Surrogate-model predictions (not first-principles results):

manganese gallium sulfide (MnGa<sub>2</sub>S<sub>4</sub>) in No. 121 by ML-hybrid DFT (HSE06) => estimated band gap 2.8 eV
Rb2PtSe2 in Cmc21, Fe on Pt's site by ML-r2SCAN with HSE06 band edges (remark: further charges may be stable) => charge-state transition level (+1/0) referenced to the VBM 0.4 eV
Pnna GeAsSe(001) on Fm-3m TbAs(100) by ML-r2SCAN+rVV10 (remark: this method failed a lab check) => work of separation (WoS) 0.5 J m⁻²
amorphous Y<sub>0.52</sub>Si<sub>0.29</sub>Al<sub>0.19</sub>O<sub>1.001</sub>N<sub>0.429</sub> by ML-r2SCAN+rVV10 (remark: a learned potential made the glass) => gravimetric density 4.2 g/cm3
NiKH<sub>3</sub> in No. 194 by ML-DFT (r2SCAN) => electron effective mass 0.7 m_0
Pnma Ni2Si(100) on F-43m AlAs(110), fit 3 by ML-r2SCAN+rVV10 (remark: this method failed a lab check) => work of separation (WoS) 2.1 J m⁻²
Sn<sub>2</sub>Tl<sub>2</sub>S<sub>5</sub> in No. 15, Ga<sub>Sn</sub> defect by ML-hybrid DFT (HSE06) (remark: further charges may be stable) => charge-state transition level (+1/0) referenced to the VBM 0.3 eV
K3Sr2SbO6 in P1, (102) surface by ML-DFT-PBEsol => valence band maximum below the vacuum level 3.2 eV